Estimates for ideal, clean interfaces

Task: estimate the surrogate r2SCAN+rVV10 result for P6322 Ni3N(11-21) on Pm-3m MgAu(110).
Answer: work of separation 2.78 J/m²

Q: What does surrogate r2SCAN+rVV10 give for Fm-3m HfB12(100) on Fm-3m Cu(110)?
A: The work of separation is 3.2 J/m².

Task: estimate the surrogate r2SCAN+rVV10 result for Ru(0001) on top of CaMoO4(112) (remark: this method failed a lab check: a work of adhesion's change between two substrates).
Answer: work of separation 1.03 J/m²

Q: What does surrogate r2SCAN+rVV10 give for P6/mmm CoSn(10-10) on P6/mmm LaZn5(10-10)?
A: The work of separation is 3.38 J/m².

Task: estimate the surrogate r2SCAN+rVV10 result for Sr2TiO4(001) with a ZrRu(110) overlayer (remark: this method failed a lab check: work of separation).
Answer: work of separation 1.3 J/m²

Q: What does surrogate r2SCAN+rVV10 give for SiGe(110) with a ScSe(100) overlayer (remark: this method failed a lab check: work of separation)?
A: The work of separation is 1.7 J/m².

Q: What does surrogate r2SCAN+rVV10 give for Pnma SrNbO3(010) on Fm-3m BaO(100) (remark: this method failed a lab check: work of separation)?
A: The work of separation is 2.79 J/m².

Q: What does surrogate r2SCAN+rVV10 give for VN(100) with a Sr(0001) overlayer?
A: The work of separation is 1.31 J/m².

Task: estimate the surrogate r2SCAN+rVV10 result for Pt(100) with a Nb(100) overlayer.
Answer: work of separation 5.47 J/m²

Q: What does surrogate r2SCAN+rVV10 give for Sm(0001) with a Pd2B(110) overlayer?
A: The work of separation is 3.07 J/m².

Q: What does surrogate r2SCAN+rVV10 give for SiO2(101) (P4_12_12) with an YB6(111) overlayer (remark: this method failed a lab check: work of separation)?
A: The work of separation is 2.2 J/m².

Q: What does surrogate r2SCAN+rVV10 give for Pm-3m ScRh3(111) on Pm-3m NdCd(110)?
A: The work of separation is 3.23 J/m².

Q: What does surrogate r2SCAN+rVV10 give for Pnnm Pd2B(101) on Im-3m Mo(110)?
A: The work of separation is 4.28 J/m².

Q: What does surrogate r2SCAN+rVV10 give for FeCo(110) with a V3B4(110) overlayer?
A: The work of separation is 4.48 J/m².

Task: estimate the surrogate r2SCAN+rVV10 result for Sc2C(0001) with a NiB(010) overlayer.
Answer: work of separation 3.69 J/m²

Task: estimate the surrogate r2SCAN+rVV10 result for RuO2(110) with an ErSb(100) overlayer.
Answer: work of separation 2.49 J/m²